ML-RPBE predicts that the (11-20) facet of hexagonal Cu3Ge [P63/mmc, hexagonal] has an oxygen adsorption energy calculated with the RPBE functional of 0.91 eV.

ML-r2SCAN on a learned potential's paths predicts that interstitial Co diffusion in cubic CoAs [P213, cubic] (path: the easiest) has an activation energy for migration of 0.81 eV.

ML-r²SCAN predicts that a V_O⁰ center in orthorhombic Ru4TiZrO12 [Cmmm, orthorhombic] (oxygen chemical potential at its upper limit) has a defect formation energy of 3.63 eV.

ML-r2SCAN+rVV10 predicts that Li2CdI4 [I-4] has a ΔEf of -1.07 eV per atom.